These calculated values have been blurred a little, so none is exact

A lanthanum atom occupying an aluminum site paired with a La_Al substitution in α-Al2O3 was studied in approximate HSE06, where its +2/+1 thermodynamic level (from VBM) equals 0.02 eV. Substitutional Hf on the Ge site with N occupying one O site as its nearest neighbour in α-quartz GeO2 (P3121) was studied in approximate HSE06, where its reaction energy gain for Hf_Ge(0) + N_O(-1) → Hf_Ge–N_O(-1) equals -0.94 eV. A complex of substitutional As on the Ga sublattice and Te on the As site in zinc-blende GaAs was studied in approximate HSE06, where its stabilization energy of the pair in As_Ga(0) + Te_As(+1) + e⁻ → As_Ga–Te_As(0) equals 0.47 eV. Within approximate r2SCAN, H on interstitial sites, q = +1 in Si (Fd-3m) (diamond-cubic) is found to have a migration enthalpy (in all three dimensions) of 0.83 eV. Within approximate HSE06, a single Ti atom replacing Hf next to In on the Hf sublattice in monoclinic HfO2 (remark: the host may rearrange around In_Hf–Ti_Hf(+1); the host may rearrange around In_Hf(+1)) is found to have a fixed-charge binding energy (q = +1) of 0.71 eV. Within approximate HSE06, the nearest-neighbour pair of Al occupying one Si site and Mg occupying one Si site in 4H-SiC (P63mc) is found to have a pair binding energy at total charge -1 of 0.31 eV. Within approximate HSE06, Na on Zn's site next to Na on Zn's site in wurtzite ZnO (remark: a level of Na_Zn may be missing) is found to have a binding energy associated with Na_Zn(-1) + Na_Zn(-1) + h⁺ → Na_Zn–Na_Zn(-1) of 0.06 eV. The La_Hf-Sc_Hf pair in HfZrO4 (Pc) (an ordered alloy) was studied in approximate HSE06 (remark: the host may rearrange around La_Hf–Sc_Hf(+1); the host may rearrange around La_Hf(+1)), where its binding energy (positive if they attract) (La_Hf(+1) + Sc_Hf(0) → La_Hf–Sc_Hf(+1)) equals 1.14 eV. Within approximate r2SCAN, In on the Zr site paired with a Zr vacancy in charge state -5 in monoclinic ZrO2 (remark: The guest and the vacancy have formal charges of one sign, so they may repel, and be kept together only by the definition) is found to have a migration enthalpy (along [0 0 1]) of 1.93 eV. Within approximate HSE06, Si in place of one In atom beside Ga substituting for In in bixbyite In2O3 (Ia-3) is found to have a +2/+1 level relative to the VBM of 0.37 eV.